These calculated values have been blurred a little, so none is exact.

In this work, the (-1/-3) level relative to the valence band maximum for the copper interstitial complexed with a substitutional carbon impurity at the oxygen site (Cu_{i}–C_{O}) in α-quartz SiO2 (remark: the host may rearrange around C_O–Cu_i(-3); C_O–Cu_i(-3) may not be converged) at the approximate PBE0 level is 7.41 eV.
With approximate LDA (Quantum ESPRESSO, on a learned potential's structure), the segregation energy per defect for the Σ11(113) molybdenum grain boundary doped with interstitial carbon (site 1) and with the host atom removed from its largest-volume site is about -1.26 eV.
Approximate HSE06 predicts the segregation energy from bulk AlAs for Se in place of As at the interface of AlAs on GaAs(001) (1.56×10¹⁴ per cm²) to be 0.1 eV.
In the approximate r²SCAN+rVV10 with HSE06 band edges description of I41/amd TiO2(101) on P42/mnm ZnF2(100), the valence-band edge of TiO2 above that of ZnF2 is about 1.04 eV.
According to approximate r2SCAN, the valence-band edge of Al0.5Ga0.5As above that of GaAs for the Al0.5Ga0.5As/GaAs(001) interface equals about -0.1 eV.
Property: segregation free energy at grain boundaries (ΔF_seg); system: Be in the Cu matrix (T = 400 K); approximate r2SCAN value: -0.6 eV.
[approximate r²SCAN+rVV10 with HSE06 band edges] The Φ_Bn for Pnma MoGe2(001) deposited on P-4m2 HgCdTe2(100) [zincblende (110)] (remark: this method failed a lab check: a barrier's change between two metals on one substrate) is about -0.33 eV.
